Within ML-DFT-r2SCAN, Cr7CoAu8S16 (R-3m) is found to have a μ_0M_s of 0.11 T.